{"compound": "Sn2TaF9", "space_group": "P213", "method": "ML-r²SCAN+rVV10", "hole mass [m_e]": 6.1}
{"compound": "CsZnVP6O18", "space_group": "#1", "method": "ML-r²SCAN+U", "hole mass [m_e]": 23.1}
{"compound": "O13B14N2", "space_group": "#2", "method": "ML-r²SCAN+rVV10", "hole mass [m_e]": 2.59}
{"compound": "Ag3P3Pd2S7", "space_group": "#2", "method": "ML-r²SCAN+rVV10", "hole mass [m_e]": 1.45}
{"compound": "SrZnCdCl6", "space_group": "#163", "method": "ML-r²SCAN+rVV10", "hole mass [m_e]": 6.3}
{"compound": "BaEu6H2Sn3Co6O26", "space_group": "P6mm", "method": "ML-DFT (r2SCAN)", "hole mass [m_e]": 12.2}
{"compound": "Li6Mn6S2O11F3", "space_group": "#9", "method": "ML-r²SCAN+U", "hole mass [m_e]": 14.6}
{"compound": "Ca2SnS3", "space_group": "#71", "method": "ML-r²SCAN+rVV10", "hole mass [m_e]": 0.315}
{"compound": "BaBe2As2", "space_group": "#4", "method": "ML-r²SCAN+rVV10", "hole mass [m_e]": 0.42}
{"compound": "K9Cu6BAs6", "space_group": "#166", "method": "ML-r²SCAN+rVV10", "hole mass [m_e]": 2.50}
{"compound": "Rb6Cu5Os2Br6Cl12F6", "space_group": "Cmce", "method": "ML-r²SCAN+rVV10", "hole mass [m_e]": 3.5}
{"compound": "Li4FeGaO6", "space_group": "C2", "method": "ML-r²SCAN+U", "hole mass [m_e]": 2.97}
{"compound": "RbTlBr4", "space_group": "#52", "method": "an ML model of a calculation of effective masses (r²SCAN on HSE06's structure, without spin-orbit coupling)", "mean hole mass [mₑ]": 4.4}
{"compound": "RbUO2(PO4)", "space_group": "#8", "method": "ML-DFT (r2SCAN)", "hole mass [m_e]": 6.9}
{"compound": "Cs4ZnP2", "space_group": "R-3m", "method": "ML-r²SCAN+rVV10", "hole mass [m_e]": 1.61}
{"compound": "Na3Br2F", "space_group": "#139", "method": "ML-DFT (r2SCAN)", "hole mass [m_e]": 2.74}
{"compound": "Sr32Te3Se7S21O", "space_group": "I4mm", "method": "an ML model of a calculation of effective masses (r²SCAN on HSE06's structure, without spin-orbit coupling)", "mean hole mass [mₑ]": 0.95}
{"compound": "copper cobaltite (CuCo2O4)", "space_group": "#11", "method": "ML-r²SCAN+U", "hole mass [m_e]": 3.06}
{"compound": "AgCdInSe3", "space_group": "#4", "method": "ML-r²SCAN+rVV10", "hole mass [m_e]": 0.81}
{"compound": "BaAl2CuBi2HO10", "space_group": "#2", "method": "ML-DFT (r2SCAN)", "hole mass [m_e]": 5.9}
{"compound": "NaEuPO4", "space_group": "P21/c", "method": "ML-DFT (r2SCAN)", "hole mass [m_e]": 42}
{"compound": "HgHfF6", "space_group": "R-3", "method": "ML-DFT (r2SCAN)", "hole mass [m_e]": 2.51}
{"compound": "RbCuPSeS2", "space_group": "C2/m", "method": "ML-r²SCAN+rVV10", "hole mass [m_e]": 1.90}
{"compound": "C10H18", "space_group": "#14", "method": "ML-r²SCAN+rVV10", "hole mass [m_e]": 4.6}
{"compound": "BeGa4P4Se", "space_group": "#31", "method": "ML-DFT (r2SCAN)", "hole mass [m_e]": 0.48}
{"compound": "SrPbHf2O6", "space_group": "Pmn21", "method": "ML-DFT (r2SCAN)", "hole mass [m_e]": 1.27}
{"compound": "TlScTi7O16", "space_group": "#1", "method": "ML-DFT (r2SCAN)", "hole mass [m_e]": 9.9}
{"compound": "ErAgW2O8", "space_group": "#12", "method": "ML-DFT (r2SCAN)", "hole mass [m_e]": 4.1}
{"compound": "Ra2PrSbO6", "space_group": "#121", "method": "ML-DFT (r2SCAN)", "hole mass [m_e]": 2.96}
{"compound": "CaCdBr4", "space_group": "#2", "method": "ML-r²SCAN+rVV10", "hole mass [m_e]": 2.75}
{"compound": "Si4Ge4S3O9", "space_group": "#5", "method": "ML-r²SCAN+rVV10", "hole mass [m_e]": 2.14}
{"compound": "Al24WB7N32", "space_group": "#1", "method": "ML-HSE06 with spin-orbit coupling where it matters, averaged at 300 K, over all directions", "mean hole mass in HSE06 [mₑ]": 9.0}